Calculated results with some random noise added

According to approximate DFT-HSE06, a substitutional N impurity at the O site adjacent to a substitutional W impurity at the In site in c-indium(III) oxide has a (4+/2+) CTL above the VBM of 0.87 eV.
At the approximate DFT-HSE06 level, a carbon divacancy in 4H-silicon carbide shows a (0/-) CTL above the VBM of 2.07 eV.
According to approximate DFT-HSE06, a substitutional Ca impurity at the Hf site adjacent to a Cu interstitial in monoclinic hafnia [P2_1/c, No. 14] has a (2+/+) CTL above the VBM of 0.84 eV.